Surrogate-model predictions

{"compound": "MoC (11-20)/V (110) interface", "method": "ML-predicted r2SCAN+rVV10", "work of separation [J m⁻²]": 5.8}
{"compound": "Ge (110)/KMgH3 (110) interface", "method": "ML-predicted r2SCAN+rVV10", "work of separation [J m⁻²]": 1.35}
{"compound": "LaRh2 (110)/CoSi2 (110) interface", "method": "ML-predicted r2SCAN+rVV10", "work of separation [J m⁻²]": 3.87}
{"compound": "Cu (111)/PtF4 (100) interface", "method": "ML-predicted r2SCAN+rVV10", "remark": "this method failed a lab check: work of separation", "work of separation [J m⁻²]": 1.64}
{"compound": "C2/m Nb2Se(100) on Cmce P(010)", "method": "ML-predicted r2SCAN+rVV10", "remark": "this method failed a lab check: work of separation", "work of separation [J m⁻²]": 1.26}
{"compound": "LaZn5 (0001)/Al (111) interface", "method": "ML-predicted r2SCAN+rVV10", "work of separation [J m⁻²]": 2.42}
{"compound": "Pm-3n V3Sb(100) on Pm-3m NiAl(111)", "method": "ML-predicted r2SCAN+rVV10", "work of separation [J m⁻²]": 3.89}
{"compound": "Ga (111)/t-ZrO2 (100) interface", "method": "ML-predicted r2SCAN+rVV10", "remark": "this method failed a lab check: work of separation", "work of separation [J m⁻²]": 1.03}
{"compound": "I-42d SiO2(110) on P-31m PbSb2O6(10-11)", "method": "ML-predicted r2SCAN+rVV10", "work of separation [J m⁻²]": 2.07}
{"compound": "Au(001) on CaTiO3(001) (orthorhombic perovskite structure)", "method": "ML-predicted r2SCAN+rVV10", "remark": "this method failed a lab check: a work of adhesion's change between two substrates", "work of separation [J m⁻²]": 0.77}
{"compound": "Cmcm LaRh(010) on Fm-3m Na2Se(111)", "method": "ML-predicted r2SCAN+rVV10", "remark": "this method failed a lab check: work of separation", "work of separation [J m⁻²]": 0.58}
{"compound": "Rh (100)/CuAlSe2 (110) interface", "method": "ML-predicted r2SCAN+rVV10", "remark": "this method failed a lab check: work of separation", "work of separation [J m⁻²]": 2.48}
{"compound": "BaAg5 (0001)/WN (10-10) interface", "method": "ML-predicted r2SCAN+rVV10", "work of separation [J m⁻²]": 1.45}
{"compound": "TaSe3 (10-1)/RbLuS2 (0001) interface", "method": "ML-predicted r2SCAN+rVV10", "remark": "this method failed a lab check: work of separation", "work of separation [J m⁻²]": 0.32}
{"compound": "YP (100)/YCu5 (10-10) interface", "method": "ML-predicted r2SCAN+rVV10", "work of separation [J m⁻²]": 1.59}
{"compound": "P6/mmm YGa2(10-11) on Fm-3m InTe(111)", "method": "ML-predicted r2SCAN+rVV10", "work of separation [J m⁻²]": 1.16}
{"compound": "BaBiO3 (10-1)/TiPtGe (110) interface", "method": "ML-predicted r2SCAN+rVV10", "work of separation [J m⁻²]": 3.52}
{"compound": "TaSi2 (0001)/TaGe2 (0001) interface", "method": "ML-predicted r2SCAN+rVV10", "work of separation [J m⁻²]": 4.66}
{"compound": "CoAl2O4 (111)/NdRhO3 (011) interface", "method": "ML-predicted r2SCAN+rVV10", "work of separation [J m⁻²]": 2.67}
{"compound": "LiF (100)/CsCl (110) interface", "method": "ML-predicted r2SCAN+rVV10", "work of separation [J m⁻²]": 0.27}
{"compound": "Na (110)/Ca2Ga2O5 (010) interface", "method": "ML-predicted r2SCAN+rVV10", "remark": "this method failed a lab check: work of separation", "work of separation [J m⁻²]": 0.94}
{"compound": "NaCl (110)/AlInP2 (112) [zincblende (110)] interface", "method": "ML-predicted r2SCAN+rVV10", "work of separation [J m⁻²]": 0.84}
{"compound": "cubic La (111)/ErNiSb (110) interface", "method": "ML-predicted r2SCAN+rVV10", "remark": "this method failed a lab check: work of separation", "work of separation [J m⁻²]": 2.12}
{"compound": "Yb (100)/MoB2 (10-14) interface", "method": "ML-predicted r2SCAN+rVV10", "work of separation [J m⁻²]": 2.56}
{"compound": "CaO2H2 (0001)/PbI2 (0001) [4H polytype] interface", "method": "ML-predicted r2SCAN+rVV10", "work of separation [J m⁻²]": 0.17}
{"compound": "Pm-3n Mo3Ga(100) on R-3c TeO3(01-12)", "method": "ML-predicted r2SCAN+rVV10", "remark": "this method failed a lab check: work of separation", "work of separation [J m⁻²]": 6.06}
{"compound": "P63/mmc Mg(10-10) on Pnma SrCaGe(001)", "method": "ML-predicted r2SCAN+rVV10", "remark": "this method failed a lab check: work of separation", "work of separation [J m⁻²]": 0.94}
{"compound": "MgAu (111)/Te2O5 (100) interface", "method": "ML-predicted r2SCAN+rVV10", "remark": "this method failed a lab check: work of separation", "work of separation [J m⁻²]": 3.26}
{"compound": "Sc2C (01-11)/ScNi2 (111) interface", "method": "ML-predicted r2SCAN+rVV10", "work of separation [J m⁻²]": 3.17}
{"compound": "Pd (111) deposited on MgF2 (100)", "method": "ML-predicted r2SCAN+rVV10", "remark": "this method failed a lab check: a work of adhesion's change between two substrates", "work of separation [J m⁻²]": 0.48}
{"compound": "IrO2 (110)/Cu3Au (111) interface", "method": "ML-predicted r2SCAN+rVV10", "work of separation [J m⁻²]": 2.08}
{"compound": "Ag (001) deposited on NaTaO3 (001)", "method": "ML-predicted r2SCAN+rVV10", "remark": "this method failed a lab check: a work of adhesion's change between two substrates", "work of separation [J m⁻²]": 0.65}